Compound, Space group, Theory, Average interband ε₂ between 800 and 2500 nm
AlCo3Zr2, "P4332, cubic", ML-DFT (r2SCAN), 51
IrNbSn, "P4/nmm, tetragonal", ML-DFT (r2SCAN), 22
GeIr4P2Sr, "P4/mmm, tetragonal", ML-DFT (r2SCAN), 19
SbSe3, "Pmmn, orthorhombic", ML-r2SCAN+rVV10, 12
Ag2AuSe, "Cmc21, orthorhombic", ML-r2SCAN+rVV10, 8
Co2FeSi4, "R-3m, rhombohedral", ML-DFT (r2SCAN), 26
Ag6CuSe4, "I-42m, tetragonal", ML-DFT (r2SCAN), 7
Ca16Cr6RuO31, P42/mmc, ML-DFT (r2SCAN), 1
CuIr3Rh2, "P4/mmm, tetragonal", ML-DFT (r2SCAN), 92
In4Pd3Pt, "R-3m, rhombohedral", ML-DFT (r2SCAN), 6
Ga2AuB3, Cmmm, ML-DFT (r2SCAN), 29
Mn5VZn4, "P4/mmm, tetragonal", ML-DFT (r2SCAN), 29
AlCoFe, "Fmm2, orthorhombic", ML-DFT (r2SCAN), 28
Cu3ZrRh4, P-43m, ML-r2SCAN+rVV10, 48
AuRuTa4, "P2/m, monoclinic", ML-r2SCAN+rVV10, 49
CaIn3Pd4, "P4/mmm, tetragonal", ML-DFT (r2SCAN), 19
Al34Pd6Y9Zn6, "P4/mmm, tetragonal", ML-DFT (r2SCAN), 43
Mo2Zn9Al3, P-3m1, ML-DFT (r2SCAN), 15
Ba10Ga12Ag6Ge3Pd9, P-4m2, ML-DFT (r2SCAN), 32
Mg2Ni5Zn, "Pbam, orthorhombic", ML-DFT (r2SCAN), 48
AlIr2Y2, "C2/c, monoclinic", ML-DFT (r2SCAN), 36
Cu6Sm3Sn5, "Immm, orthorhombic", ML-DFT (r2SCAN), 28
LaAu4Sb, F-43m, ML-DFT (r2SCAN), 40
Nb4InC2P, P-6m2, ML-DFT (r2SCAN), 31